Predictions of a model fitted to DFT.

Sc2Pd2Al [#15] / ML-DFT-r2SCAN / predicted band gap 0.0 eV
AgBSe2 [#8] / ML-r²SCAN+rVV10 / shear modulus 12 GPa
Al0.375Ga0.625As0.6875P0.3125/Hg0.3125Zn0.6875S0.6875Se0.3125, (001) orientation, at the in-plane lattice constant of GaAs / ML-HSE06 + spin-orbit coupling (remark: this method failed a lab check) / electron barrier from the first layer into the second -0.8 eV
Cs2RbBr3 [#164] / ML-r²SCAN+rVV10 / predicted band gap 4.9 eV
Tl2Sn7As10(0 0 1) slab [#123] / ML-r²SCAN+rVV10 / surface energy 0.2 J/m2
AgCo(CP)4(0 1 0) slab [#63] / an ML model of the study of adsorption in HSE06 (starting from r²SCAN+rVV10's structures) / adsorption energy of CO by HSE06 -0.4 eV
Al2H2SeS [P63/mcm] / ML-r²SCAN+rVV10 / hole mass 1.1 m_e
MnCoIn2(2 1 1) slab [#139] / ML-DFT-r2SCAN / work function 4.2 eV
BaB2O4 [#14], calculated at 300 K / ML-DFT-r2SCAN / isotopically pure lattice thermal conductivity 6 W/(m K)
Rb3ScO3 [P63/m], (10-11) surface / ML-DFT-r2SCAN / ionization energy 2.8 eV
Dy3TaTiAl4Pd [#129] / ML-DFT-r2SCAN (remark: 4f levels left out) / predicted band gap 0.0 eV
Al [#139], dilute Ba impurity / ML-DFT-r2SCAN / heat of solution from its element 2.8 eV